hexagonal In3RhY8 (P6_3mc, hexagonal) | ML-r2SCAN meta-GGA | E_form: -0.58 eV/atom
GaSb/In0.0625Ga0.9375Sb on GaSb(001) | ML-HSE06 + spin-orbit coupling (remark: this method failed a lab check) | valence band offset Ev(first layer) − Ev(second layer): -0.02 eV
AlN(000-1) contacted by LaZn | ML-r2SCAN meta-GGA | specific interface energy γi: 1.32 J/m^2
Ag5PdF8 (I-4), (001) surface, from the bulk band edges | ML-HSE06 hybrid DFT | valence band maximum below the vacuum level: 7.26 eV
rhombohedral ordered CaSe0.75Te0.25 (R3m, rhombohedral), (11-20) surface | ML-r2SCAN+rVV10 | valence band maximum below the vacuum level: 5.22 eV
tetragonal SnEu4 (I4_1/amd, tetragonal) | ML-GGA-PBEsol | electron-phonon resistivity at 300 K: 90 μΩ·cm
trigonal Ag2LiNa3Cs2O4 (P-31m, trigonal) | ML-r2SCAN meta-GGA | effective mass of a hole (m*h): 5.5 m0
rhombohedral Au3Pd5 (R-3m, rhombohedral), (11-20) surface | ML-r2SCAN meta-GGA | work function Φ: 5.16 eV
amorphous niobium aluminum boron oxide (Al/(Nb+Al+B) = 0.31, B/(Nb+Al+B) = 0.26) | ML-r2SCAN meta-GGA (remark: a learned potential made the glass) | ε(0): 11.4
V2NiAu3 (Cmmm) | ML-r2SCAN meta-GGA | estimated E_gap: 0.00 eV
orthorhombic InMgYS4 (Imma, orthorhombic), magnesium on the yttrium site, in the growth that favours it most | ML-r2SCAN with HSE06 band edges (remark: further charges may be stable) | formation energy ΔEf with the Fermi level at the center of the bandgap: 0.65 eV
tetragonal Mg2VBa (I4/mmm, tetragonal), (101) surface | ML-r2SCAN+rVV10 | surface energy per unit area: 0.66 J/m^2
triclinic Al3Y3La3LiSe14 (P1, triclinic), zirconium on the yttrium site | ML-HSE06 hybrid DFT (remark: further charges may be stable) | (+/0) donor level above the valence band: 1.78 eV
triclinic ordered As2Se0.75S2.25 (P-1, triclinic) | ML-HSE06+D3 | estimated E_gap: 1.77 eV
tetragonal CaC2 (I4/mmm, tetragonal), interstitial hydrogen atom | ML-r2SCAN with HSE06 band edges (remark: further charges may be stable) | (+/0) donor level above the valence band: 2.60 eV
GeSb (C2/m) | ML-r2SCAN and r2SCAN+rVV10 | total (electronic + ionic) dielectric constant: 18.4
cubic Pd12CoCrV2 (Pm-3m, cubic) | ML-r2SCAN meta-GGA | estimated E_gap: 0.00 eV
a-HfSiO4 covered by Nb3Ca | ML-r2SCAN meta-GGA (remark: a learned potential made the glass) | work of separation with slabs frozen at the interface geometry: 2.21 J/m^2
P4_2/ncm AuI(001)/C2/c SrSiO3(11-1) interface | ML-r2SCAN+rVV10 with HSE06 band edges | valence band offset Ev(film) − Ev(substrate): 2.82 eV
P2_1 HfZrO4(001) [ferroelectric hafnia (100)]/P-62m SrAs(10-10) interface | ML-r2SCAN+rVV10 with HSE06 band edges | valence band offset Ev(film) − Ev(substrate): -4.04 eV
monoclinic Mo3Ni2O12 (C2, monoclinic) | ML-r2SCAN meta-GGA | estimated E_gap: 0.68 eV
β-Ga2O3(-201) contacted by ScAu | ML-r2SCAN meta-GGA | specific interface energy γi: -4.12 J/m^2
trigonal ZnCe6Si2S14 (P3, trigonal), phosphorus on the zinc site, in the growth that favours it most | ML-r2SCAN with HSE06 band edges (remark: further charges may be stable) | formation energy ΔEf with the Fermi level at the center of the bandgap: 0.80 eV
monoclinic UTl3Ge2Te6 (C2/m, monoclinic) | ML-HSE06 hybrid DFT | estimated E_gap: 0.89 eV
orthorhombic Pt4SrSi (Pnma, orthorhombic), (011) surface | ML-r2SCAN meta-GGA | work function Φ: 3.37 eV
a-Al2O3 covered by Be3Pt | ML-r2SCAN meta-GGA (remark: a learned potential made the glass) | work of separation with slabs frozen at the interface geometry: 2.92 J/m^2
amorphous SiAlSrON (24.7 at.% Si, 12.5 at.% Al, 3.2 at.% Sr, 35.7 at.% O and 23.8 at.% N) | ML-r2SCAN meta-GGA (remark: a learned potential made the glass) | form. energy: -2.20 eV/atom
GdHfTaO6 (P312) | ML-r2SCANh | total (electronic + ionic) dielectric constant: 23.0
junction between ZnO and In0.0625Al0.75Ga0.1875N, strained to GaN (0001) | ML-HSE06 + spin-orbit coupling (remark: this method failed a lab check) | valence band offset Ev(first layer) − Ev(second layer): 0.52 eV
HfSiS–PtSe2 monolayer interface | ML-r2SCAN+rVV10 with HSE06 band edges (remark: this method failed a lab check) | n-type Schottky barrier height: 0.76 eV
tetragonal Rh3Mg (I4/mmm, tetragonal) | ML-r2SCAN, quasi-harmonic to first order | αV/3 at 300 K (r2SCAN): 10.1 ppm/K
Hf5Si3 on Si(111), with segregated Hf | ML-r2SCAN with HSE06 band edges (remark: this method failed a lab check) | n-type Schottky barrier height: 0.36 eV